We used a machine-learned model to estimate what the named method would give for every value below; these are not calculations or measurements. Some random noise has been added.

Density functional theory with surrogate HSE06 puts the binding energy E_b for neutral defects (positive if bound) for the Cu_Zr-As_Hf associate in ordered Hf0.5Zr0.5O2 (Pc, monoclinic, an ordered alloy) at 4.2 eV.
For the Eb (positive if bound) for neutral defects of a N interstitial defect complexed with a Ta interstitial defect (Nᵢ–Taᵢ) in silicon, surrogate HSE06 yields 2.3 eV.
When Au(001) in contact with rock salt-type VC(001) across an interface containing chromium impurities at 1.1e15 cm⁻² (remark: this method has passed no lab check, and failed one on pairs that react) is treated with surrogate r2SCAN+rVV10, the relaxed work of separation (impurity left on the energetically preferred surface) is 3.60 J/m^2.
The surrogate r2SCAN functional places the interface segregation energy (lowest-energy interface site minus semiconductor bulk site) for a single ruthenium interstitial at an interface site in the Mg/Si(110) stack (remark: an idealized interface) at -1.7 eV.
[surrogate HSE06] The pair binding energy for neutral pair from neutral constituents (energy released on pairing) for a pair made of a substitutional Zn dopant and an interstitial Zn atom (Zn_Ge–Zn_i) in diamond-cubic germanium (Fd-3m) is 1.5 eV.
Evaluating the relaxed work of separation for the Ta(110)/wurtzite-type GaN(10-10) interface after the addition of fluorine at 2.3 atoms per nm² (remark: this method failed its lab check) with surrogate r2SCAN+rVV10 gives about 2.6 J/m^2.
In surrogate HSE06, the binding energy E_b (neutral defects, energy released on pairing) associated with an interstitial Ag atom neighboring an interstitial Li atom in cubic calcium fluoride is 0.9 eV.
The surrogate r2SCAN+rVV10 value of the work of separation after relaxation for the Pd(111)/rutile-type RuO2(110) stack with 1/4 ML of manganese between the layers (remark: this method has passed no lab check, and failed one on pairs that react) is 2.2 J/m^2.
System: the complex formed by substitutional Fe and the S interstitial in diamond-cubic Ge (Fd-3m); functional: surrogate HSE06; binding energy (positive if they attract) (between neutral defects): 1.1 eV.
As for Co on Ga's site next to interstitial Mo in CuAu-I ordered InGaAs2 (P-4m2, an ordered alloy), the binding energy Eb (neutral defects, positive = bound) with surrogate HSE06 comes out at 1.8 eV.
The predicted binding energy Eb for neutral pair from neutral constituents (> 0 is attractive) for Co(i)-O(i) in alpha-Al2O3 (R-3c), using surrogate HSE06, is about 4.74 eV.
For an interface holding chlorine at an areal density of 3.6 nm^-2 between Bi(0001) and MoN-terminated δ-MoN-type MoN(11-20) (remark: not checked against measurements), the surrogate r2SCAN separation energy per unit area (after relaxation, impurity kept on the side that minimizes the energy) is 0.0 J/m^2.
